Estimates, from a fitted model

# ML-estimated thermal conductivity [W/mK]; ML-estimated Debye temperature [K]; ML-estimated linear thermal expansion coefficient [10⁻⁶/K]
rhombohedral Ga<sub>2</sub>SrSiSe<sub>6</sub> (R3) 0.68, 226, 11.3
Ti<sub>3</sub>Dy<sub>4</sub>Ba<sub>6</sub>S<sub>18</sub> 0.70, 286, 14.4
Sr<sub>0.53</sub>Cd<sub>0.47</sub>F<sub>2</sub> 2.06, 329, 18.2
hexagonal Ta<sub>0.94</sub>Zr<sub>0.06</sub>B<sub>2</sub> (P6/mmm) 69, 665, 6.6
Co<sub>3</sub>NiScAs<sub>2</sub> 3.41, 361, 13.6
V<sub>6</sub>LaSe<sub>8</sub> 2.18, 305, 12.5
CuAs<sub>6</sub>H<sub>6</sub>SeO<sub>6</sub> 1.75, 237, 17.7
Sc<sub>0.4</sub>Yb<sub>1.6</sub>Si<sub>2</sub>O<sub>7</sub> 3.90, 515, 4.5
Cd8Sn3Si 16.6, 187, 20.3
SrMgGeO4 2.73, 451, 9.6
As0.58P1.42SnZn 3.72, 330, 7.3
Hg<sub>3</sub>Ge<sub>2</sub>Te<sub>6</sub> 0.54, 135, 14.7
TaPrS<sub>4</sub> 1.17, 267, 10.9
Ca4.5Nd0.5P3O12I 1.80, 455, 13.5
cubic BSb<sub>0.36</sub>P<sub>0.64</sub> (F-43m) 139, 680, 3.7
Ge<sub>0.9</sub>Ga<sub>0.1</sub> 13.9, 323, 9.5
NaCeTe2 1.23, 174, 17.5
Zr0.31Nb0.69N 34.6, 541, 7.5
La<sub>0.5</sub>Sr<sub>0.5</sub>Fe<sub>0.9</sub>Ni<sub>0.1</sub>O<sub>3</sub> 4.20, 459, 11.7
Ru2Al5 8.7, 504, 10.4
trigonal La<sub>2</sub>Cs<sub>3</sub>I<sub>6</sub>Cl<sub>3</sub> (P-3m1) 0.444, 120, 31.0
BaFe5Bi4 4.42, 192, 17.1
SnZnMg 34.2, 299, 18.0
Bi<sub>2</sub>Mg<sub>2</sub>La 4.04, 217, 13.3